Machine-learning estimates, not calculations

When the V_O–Li_Al complex in α-Al2O3 [R-3c, no. 167] is calculated with ML-HSE06, the association energy (positive means attraction) for Fermi level at the valence band maximum is 0.24 eV.
We ran estimated HSE06 on the Ta_Hf–Ag_Hf complex in ferroelectric orthorhombic HfO2 and found that its association energy (positive means attraction) for (Ag_Hf–Ta_Hf)⁴⁻ formed from Ag_Hf³⁻ + Ta_Hf⁻ is -0.22 eV.
When Mn on Si's site next to interstitial Co in 4H-SiC [P63mc] is calculated with ML-HSE06, the association energy (positive means attraction) for neutral defects is 2.34 eV.
When the C_i–Ag_Si complex in Si is calculated with ML-HSE06, the association energy (positive means attraction) for (Ag_Si–C_i)⁻ formed from Ag_Si⁻ + C_i⁰ is 1.6 eV.
We ran surrogate HSE06 on the Ni_i–Ga_i complex in beta-Ga2O3 [C2/m, no. 12] and found that its association energy (positive means attraction) for Fermi level at the conduction band minimum is 0.42 eV.